Properties predicted by machine learning for possibly hypothetical materials (not first-principles results):

We ran ML-DFT-r2SCAN on the LiRbS (001) surface [Cmce, #64] and found that its valence band maximum below the vacuum level is 2.8 eV.
When Ca2SbN3 [Cmc21, #36] is calculated with ML-HSE06+D3, the enthalpy of formation is -0.6 eV atom⁻¹.
We ran ML-HSE06 + SOC on the GaSb–ZnTe0.375Se0.625 heterointerface grown on InAs(110) (remark: this method failed a lab check) and found that its barrier height for holes going from the first layer to the second layer is 1.0 eV.
When amorphous Ga26As19Se41S14 is calculated with an ML model of a learned potential, the ρ is 4.3 g/cm3.